formula	space group	functional	remark	result
TiN(001)/YOF(0001)	-	ML-r²SCAN+rVV10	this method failed a lab check	separation work 0.47 J m-2
La2BaTi3O10 (lanthanum barium titanium oxide)	I-4m2	ML-r2SCAN meta-GGA	-	static ε_r 114